Surrogate-model predictions

[ML-predicted r²SCAN+rVV10] nickel ditelluride (0001) [P-3m1] on a titanium diantimonide (101) [I4/mcm] substrate: work of separation = 0.86 J m⁻²
[ML-predicted r²SCAN+rVV10] P63/mmc AgCoO2(0001) on R-3 CaSnF6(01-12): work of separation = 0.5 J m⁻²
[ML-predicted r²SCAN+rVV10] SrGd2O4 (001) [Pnma] on a potassium tantalate (110) [Pm-3m] substrate: work of separation = 1.49 J m⁻²
[ML-predicted r²SCAN+rVV10] zinc telluride (100) [F-43m] on a silicon diselenide (010) [Ibam] substrate: work of separation = 0.36 J m⁻²
[ML-predicted r²SCAN+rVV10] Ca3PN (100) [Pm-3m] on a lanthanum oxychloride (001) [P4/nmm] substrate: work of separation = 0.44 J m⁻²
[ML-predicted r²SCAN+rVV10] dihafnium sulfide (0001) [P6_3/mmc] on a TbHg (100) [Pm-3m] substrate: work of separation = 3.23 J m⁻²
[ML-predicted r²SCAN+rVV10] divanadium carbide (010) [Pbcn] on a RbPrSe2 (0001) [R-3m] substrate (remark: this method failed a lab check: work of separation): work of separation = 0.48 J m⁻²
[ML-predicted r²SCAN+rVV10] Pnma NiSi(001) on R3m GeTe(11-20) (remark: this method failed a lab check: work of separation): work of separation = 1.38 J m⁻²
[ML-predicted r²SCAN+rVV10] VIr3 (110) [Pm-3m] on a Pd4Se (100) [P-42_1c] substrate: work of separation = 4.47 J m⁻²
[ML-predicted r²SCAN+rVV10] Co2AlSi2 (11-20) [P-3m1] on a nickel disilicide (110) [Fm-3m] substrate: work of separation = 2.94 J m⁻²
[ML-predicted r²SCAN+rVV10] Ti3InN (110) [Pm-3m] on a LuPd (100) [Pm-3m] substrate: work of separation = 3.45 J m⁻²
[ML-predicted r²SCAN+rVV10] film of gold (001) on silica (111) (α-cristobalite type) (remark: this method failed a lab check: a work of adhesion's change between two substrates): work of separation = 0.68 J m⁻²
[ML-predicted r²SCAN+rVV10] titanium diselenide (0001) [P-3m1] on a zirconium (10-11) [P6_3/mmc] substrate: work of separation = 2.82 J m⁻²
[ML-predicted r²SCAN+rVV10] magnesium diboride (10-11) [P6/mmm] on a magnesium germanium phosphide (101) [I-42d] substrate (remark: this method failed a lab check: work of separation): work of separation = 1.36 J m⁻²
[ML-predicted r²SCAN+rVV10] dimolybdenum carbide (101) [Pbcn] on a titanium (10-10) [P6_3/mmc] substrate: work of separation = 5.34 J m⁻²
[ML-predicted r²SCAN+rVV10] P63/mmc PdTe(10-11) on Pnma PbCl2(001) (remark: this method failed a lab check: work of separation): work of separation = 0.39 J m⁻²
[ML-predicted r²SCAN+rVV10] P-62m Yb3Si5(10-11) on I-42d AgGaSe2(101) (remark: this method failed a lab check: work of separation): work of separation = 1.48 J m⁻²
[ML-predicted r²SCAN+rVV10] lanthanum niobate (110) [C2/c] on a CaMg2As2 (10-11) [P-3m1] substrate: work of separation = 0.83 J m⁻²
[ML-predicted r²SCAN+rVV10] copper indium sulfide (101) [I-42d] on an aluminum niobate (001) [C2/m] substrate: work of separation = 0.34 J m⁻²
[ML-predicted r²SCAN+rVV10] Ta2Se3 (10-1) [P2_1/m] on a potassium tetrachloroplatinate (001) [P4/mmm] substrate (remark: this method failed a lab check: work of separation): work of separation = 0.19 J m⁻²
[ML-predicted r²SCAN+rVV10] Pm-3m CuAu3(100) on R-3c Al2O3(0001) (remark: this method failed a lab check: work of separation): work of separation = 1.17 J m⁻²
[ML-predicted r²SCAN+rVV10] indium (101) [I4/mmm] on a Ca2AsI (0001) [R-3m] substrate (remark: this method failed a lab check: work of separation): work of separation = 0.22 J m⁻²
[ML-predicted r²SCAN+rVV10] strontium selenide (100) [Fm-3m] on a gallium nitride (10-10) [P6_3mc] substrate: work of separation = 0.75 J m⁻²
[ML-predicted r²SCAN+rVV10] film of copper (111) on Ti-terminated orthorhombic perovskite-type calcium titanate (010) (remark: this method failed a lab check: a work of adhesion's change between two substrates): work of separation = 1.13 J m⁻²